Within ML-r2SCAN+rVV10, rhombohedral ZnSnF₆(01-12) grown on cubic NbRuSb(110), lattice match 3 is found to have an interface dipole (ID) of 1.88 eV.